Calculated results with some random noise added

[approximate HSE06] monoclinic HfO2 [P21/c], Al on Hf's site next to Ti on Hf's site: ε(-2/-3) − E_V = 5.72 eV
[approximate HSE06] hexagonal La2O3, Si_La-V_O pair: +2/+1 transition level relative to the CBM (downward) = 1.5 eV
[approximate HSE06] Hf0.5Zr0.5O2 in hafnia's polar orthorhombic form, with Hf and Zr in alternate (001) planes, Ta on Hf's site next to a vacancy of Hf (remark: the host may rearrange around Ta_Hf–v_Hf(+1); v_Hf(0) can rearrange into a lower defect; the host may rearrange around v_Hf(0); v_Hf can rearrange into a lower defect): pair binding energy (Ta_Hf(+1) + v_Hf(0) → Ta_Hf–v_Hf(+1)) = -0.08 eV
[approximate HSE06] wurtzite ZnO [P63mc], nearest-neighbor pair of chlorine replacing an oxygen atom and substitutional aluminum on the zinc sublattice: pair binding energy (Al_Zn(+1) + Cl_O(+1) → Al_Zn–Cl_O(+2)) = -0.79 eV
[approximate HSE06] diamond cubic Si [Fd-3m], one Al atom in place of a host Si atom and a single B atom replacing Si side by side (remark: Al_Si–B_Si(0) may not be converged): transition level above valence band (0/-1) = 0.43 eV
[approximate HSE06] wurtzite AlN, Be_Al-Ca_Al pair (remark: the host may rearrange around Be_Al–Ca_Al(+1)): binding energy associated with Be_Al(0) + Ca_Al(+1) → Be_Al–Ca_Al(+1) = 0.68 eV
[approximate HSE06] α-quartz SiO2, C_Si-V_Si complex (remark: C_Si–v_Si(-2) has rearranged away from the named sites; the host may rearrange around C_Si–v_Si(-2); C_Si–v_Si(-2) may not be converged; C_Si–v_Si can rearrange into a lower defect; the host may rearrange around v_Si(-2)): binding energy associated with C_Si(0) + v_Si(-2) → C_Si–v_Si(-2) = 1.44 eV
[approximate HSE06] Al2O3 [C2/m], Cu migration by the interstitial mechanism, θ-phase, charge +1: migration barrier (along [0 1 0]) = 0.04 eV
[approximate r2SCAN] LaAlO3 [R-3c], Br_int in the +1 charge state, rhombohedral: diffusion barrier (in all three dimensions) = 1.55 eV
[approximate HSE06] 4H-SiC [P63mc], complex of sulfur replacing a carbon atom and a vacant carbon site: binding energy (positive if they attract) (between neutral defects) = 2.84 eV
[approximate HSE06] zinc-blende SiGe [F-43m], missing germanium atom beside arsenic substituting for silicon, an ordered alloy (remark: As_Si–v_Ge(0) can rearrange into a lower defect; v_Ge(-1) can rearrange into a lower defect): binding energy (attraction positive) for As_Si(+1) + v_Ge(-1) → As_Si–v_Ge(0) = 1.57 eV
[approximate HSE06] α-quartz GeO2 [P3121], F on the O sublattice paired with Hf occupying one Ge site at nearest-neighbour distance (remark: F_O–Hf_Ge(-1) has rearranged away from the named sites): transition level above valence band (+1/-1) = 4.64 eV
[approximate HSE06] monoclinic ZrO2 [P21/c], F_i defect next to Ga occupying one Zr site (remark: F_i can rearrange into a lower defect): complex binding energy with E_F at the conduction band's bottom = 0.08 eV
[approximate HSE06] zinc-blende InP [F-43m], vacancy on the P sublattice directly beside the In monovacancy: 0/-2 ionization level above the VBM = 1.64 eV
[approximate HSE06] zinc-blende GaAs [F-43m], nearest-neighbour configuration of the Ga-on-As substitution and Se on the As sublattice: stabilization energy of the pair in Ga_As(0) + Se_As(+1) → Ga_As–Se_As(+1) = 0.04 eV
[approximate HSE06] BN [F-43m], Mg_B-Mg_B pair: binding energy (Fermi level at mid-gap) = -0.88 eV
[approximate HSE06] fluorite CaF2, lanthanum at a calcium site next to oxygen at a fluorine site (remark: the host may rearrange around La_Ca–O_F(-2)): transition level above valence band (0/-2) = 9.73 eV
[approximate r2SCAN] WSe2, Ru_int carrying total charge 0, bulk 2H, unpaired electrons: 2: migration barrier (within the (0 0 1) plane) = 0.93 eV
[approximate HSE06] wurtzite GaN, F on N's site next to Sn on Ga's site: complex binding energy with E_F at the valence band's top = -1.45 eV
[approximate HSE06] beta-Ga2O3 [C2/m], S_O substitution next to a S_O substitution: complex binding energy with E_F at mid-gap = 0.14 eV
[approximate r2SCAN] β-Si3N4, interstitially diffusing B with charge +1: rate-limiting migration barrier (along [0 0 1]) = 1.44 eV
[approximate HSE06] zircon, ZrSiO4, complex of P at a site normally held by Si and a vacant Zr site at nearest-neighbour separation (remark: the host may rearrange around P_Si–v_Zr(+2); a lower state of P_Si–v_Zr(+2) may be missing; the host may rearrange around P_Si–v_Zr(+1); P_Si–v_Zr can rearrange into a lower defect): E(+2/+1) − E_VBM = 1.32 eV
[approximate HSE06] rutile SnO2, F_O-Ga_Sn complex: binding energy of the complex formed via F_O(+1) + Ga_Sn(-1) → F_O–Ga_Sn(0) = 0.85 eV
[approximate r2SCAN] Si2N2O [Cmc21], Au migration by the interstitial mechanism, orthorhombic, charge -1: migration barrier (along [0 0 1]) = 0.82 eV
[approximate HSE06] C [Fd-3m], N_C-S_C complex: charge-neutral pair binding energy = 2.9 eV
[approximate r2SCAN] ZnSe [F-43m], Co interstitial [+1], zinc-blende, unpaired electrons: 2: long-range migration barrier (in all three dimensions) = 1.16 eV